Values estimated by a neural network for materials that may not exist

When KLi6Ti2SbO10 in P-3 is calculated with ML-r2SCAN meta-GGA, the average electron effective mass is 4.5 m_0.

We ran ML-r²SCAN+rVV10 on orthorhombic H4S11O2F2 in Cccm, #66 and found that its average electron effective mass is 2.04 m_0.

When triclinic Sn2NiV2Mn3P4O24 in P1, #1 is calculated with ML-r²SCAN+U, the average electron effective mass is 5.2 m_0.

We ran ML-r²SCAN+rVV10 on NaGdPo2 in R-3m and found that its average electron effective mass is 0.62 m_0.

When tetragonal Fe2ScLu3O9 in P4/nmm, #129 is calculated with ML-r2SCAN meta-GGA, the average electron effective mass is 5.7 m_0.

We ran ML-r²SCAN+rVV10 on Ca4Cu2SeS4 in Immm and found that its average electron effective mass is 0.45 m_0.

When monoclinic BiAgRbCl6 in C2, #5 is calculated with ML-r²SCAN+rVV10, the average electron effective mass is 16.6 m_0.

When rhombohedral C6H4N10S2Mg in R-3, #148 is calculated with ML-r²SCAN+rVV10, the average electron effective mass is 6.9 m_0.

We ran ML-r2SCAN meta-GGA on tetragonal Na9O7P in P-4m2, #115 and found that its average electron effective mass is 0.50 m_0.

We ran ML-r2SCAN meta-GGA on tetragonal AlLiSi2As4 in I-4, #82 and found that its average electron effective mass is 0.35 m_0.

When monoclinic In2BaSiS6 in C2/c, #15 is calculated with ML-r²SCAN+rVV10, the average electron effective mass is 0.50 m_0.

We ran ML-r²SCAN+rVV10 on hexagonal BaSHBr in P63mc, #186 and found that its average electron effective mass is 0.69 m_0.

We ran ML-r2SCAN meta-GGA on monoclinic Ag3Y5Te9 in C2, #5 and found that its average electron effective mass is 0.55 m_0.

We ran ML-r²SCAN+U on cubic TiNiBa2O6 in Fm-3m, #225 and found that its average electron effective mass is 0.77 m_0.

We ran ML-r2SCAN meta-GGA on monoclinic Li2Sr3Si2PH13 in P21/c, #14 and found that its average electron effective mass is 0.72 m_0.

When Ga(HF2)F2 in Immm is calculated with ML-r²SCAN+rVV10, the average electron effective mass is 0.57 m_0.

When monoclinic CoGdLi2Ba6O12 in C2/c, #15 is calculated with ML-r2SCAN meta-GGA, the average electron effective mass is 7.7 m_0.

We ran ML-r²SCAN+U on monoclinic Rb2AsVCl6 in C2/m, #12 and found that its average electron effective mass is 2.22 m_0.

When triclinic VTiLaO6 in P-1, #2 is calculated with ML-r²SCAN+rVV10, without spin-orbit coupling, over all directions, the average electron effective mass is 9.4 m_0.

When rhombohedral NbTlNa6O6 in R-3m, #166 is calculated with ML-r2SCAN meta-GGA, the average electron effective mass is 1.32 m_0.

We ran ML-r²SCAN+rVV10 on tetragonal Hg6Cs2Te7 in P42nm, #102 and found that its average electron effective mass is 0.110 m_0.

When cubic Cr4MnCdS8 in F-43m, #216 is calculated with ML-r2SCAN meta-GGA, the average electron effective mass is 0.72 m_0.

When orthorhombic PtCuCaO4 in Imma, #74 is calculated with ML-r²SCAN+U, the average electron effective mass is 3.2 m_0.

When orthorhombic ZnLaCsS3 in Cmcm, #63 is calculated with ML-r²SCAN+rVV10, the average electron effective mass is 0.67 m_0.

When tetragonal VMgCaO4 in I-42m, #121 is calculated with ML-r²SCAN+U, the average electron effective mass is 4.0 m_0.

We ran ML-r2SCAN meta-GGA on monoclinic Ta2K3AsS11 in Cc, #9 and found that its average electron effective mass is 3.1 m_0.

We ran ML-r2SCAN meta-GGA on trigonal AlKCs2F6 in P-3m1, #164 and found that its average electron effective mass is 0.48 m_0.

When monoclinic ZrTe2O8 in C2/c, #15 is calculated with ML-r²SCAN+rVV10, the average electron effective mass is 0.55 m_0.

We ran ML-HSE06 with spin-orbit coupling where it matters, over all directions on tetragonal MgCaK3SbO6 in P4/n, #85 and found that its average electron effective mass is 0.45 m_0.

We ran ML-r2SCAN meta-GGA on Y2Hf3Sc4Te2SeO24 in I-42m and found that its average electron effective mass is 1.32 m_0.

We ran ML-r2SCAN meta-GGA on tetragonal Ta2NdCsO7 in P4/mmm, #123 and found that its average electron effective mass is 0.52 m_0.

When BaUGaTe3S2 in C2/m is calculated with ML-r²SCAN+rVV10, the average electron effective mass is 4.1 m_0.